Neural-network predictions for possibly hypothetical materials (not simulated directly).

Formula, Space group, System, Method, Remark, Result
rhombohedral WBi6O12, R-3, H interstitial defect, ML-DD-RSH-CAM, further charges may be stable, transition level above valence band (0/-1) 3.56 eV
AgInHf2O6, C2/c, (11-1) surface, ML-DFT-r2SCAN, -, ionization energy 6.15 eV
a-Ga11As4Sb2Se83 (at.%), -, -, an ML model of a learned potential, -, density 4.31 g/cm³
monolayer SnSe2 supported on Ag(111), -, -, ML-r²SCAN+rVV10 with HSE06 band edges, this method failed a lab check, electron barrier 0.00 eV
monoclinic RuBa8Si2O14, C2/m, -, ML-DFT-r2SCAN, -, bulk modulus 81 GPa
"a-ZnO–In2O3–SnO2–SiO2 (44.4 mol% ZnO, 17 mol% In2O3, 26.9 mol% SnO2, 11.7 mol% SiO2)", -, -, ML-r²SCAN+rVV10, a learned potential made the glass, density 5.97 g/cm³
tetragonal In3Pd4Hf, I4/mmm, (105) slab, ML-DFT-r2SCAN, -, work function 4.42 eV
Pb(001)/Si3N4(10−10) (α-silicon nitride structure) stack, -, -, ML-r²SCAN+rVV10 with HSE06 band edges, -, electron barrier 4.04 eV